Within ML-DFT (r2SCAN), a (111)-oriented BaAu2Ni2 surface (#11) is found to have a workfunction of 3.29 eV.
a (1-10)-oriented LaNb2O6 surface (#2) (from the bulk band edges) was studied in ML-hybrid DFT (HSE06), where its ionization potential (IP) equals 4.20 eV.
glassy (Al2O3)0.22(HfO2)0.427(SiO2)0.256(ZrO2)0.098 was studied in ML-r2SCAN+rVV10 (remark: a learned potential made the glass), where its formation energy equals -3.37 eV per atom.
Within ML-HSE06+SOC, Hg0.125Cd0.875Te/CdS0.25Te0.75, coherently strained to (001)-oriented Zn0.1875Cd0.8125Te (remark: this method failed a lab check) is found to have a CBO (second layer − the first layer) of -0.10 eV.
Within ML-r2SCAN with HSE06 band edges, Ni on Cu's site in Cu2WO6 (P63/mcm) (remark: further charges may be stable) is found to have a (0/−1) CTL above the VBM of 1.31 eV.
Within ML-r2SCAN+U+rVV10, KMnTiI6 (#15) is found to have a predicted VBM–CBM gap of 1.34 eV.
CoAl on top of c-BN(001) was studied in ML-r2SCAN with HSE06 band edges (remark: this method failed a lab check), where its n-SBH equals 2.90 eV.
Sm2Dy3Ga4 (#6) was studied in ML-DFT (r2SCAN), where its plasma energy equals 1.94 eV.